# Properties predicted by machine learning for materials that may not exist (not first-principles results)

Ag3Rh4Zn (space group R-3m, no. 166)
functional: ML-r2SCAN
Poisson's ratio: 0.357

Ti3SnO7 (space group P-1, no. 2)
functional: ML-r2SCAN
Poisson's ratio: 0.262

(C2H10Ga2)(C4H2O4) (space group P-1, no. 2)
functional: ML-r2SCAN+rVV10
Poisson's ratio: 0.269

Y2RuZn6 (space group C2/m, no. 12)
functional: ML-r2SCAN
Poisson's ratio: 0.360

LaRu2SbPd (space group Cmcm)
functional: ML-r2SCAN
Poisson's ratio: 0.357

Y12Nb3VSi8Pd12 (space group P-62m, no. 189)
functional: ML-r2SCAN
Poisson's ratio: 0.304

Ba2PdAuSb2 (space group P-6m2, no. 187)
functional: ML-r2SCAN+rVV10
Poisson's ratio: 0.291

SrCaSc4In4 (space group Pmn21)
functional: ML-r2SCAN
Poisson's ratio: 0.260

Ga3HfN4 (space group P3m1, no. 156)
functional: ML-r2SCAN
Poisson's ratio: 0.290

Y6Si2TeS3 (space group C2/m, no. 12)
functional: ML-r2SCAN
Poisson's ratio: 0.229

Ca4NiRu (space group P21/c, no. 14)
functional: ML-r2SCAN
Poisson's ratio: 0.285

Hf4VRh5 (space group P4/mmm)
functional: ML-r2SCAN
Poisson's ratio: 0.372